Approximate values: calculated results with some random noise added.

With approximate r²SCAN, the unrelaxed work of separation for SiO₂ with a PtRu metal gate (remark: a learned potential made the glass) is about 0.80 J/m².
In the approximate r2SCAN+rVV10 description of the single-layer SnS₂/PdTe₂ interface, the unrelaxed work of separation is 0.01 J/m².
For monolayer h-BN on NiAl(110), the unrelaxed work of separation expected from approximate r2SCAN+rVV10 is about 1.27 J/m².
For the single-layer WSSe (S side down)/Zr(0001) interface, approximate r2SCAN+rVV10 gives the unrelaxed work of separation as about 2.8 J/m².
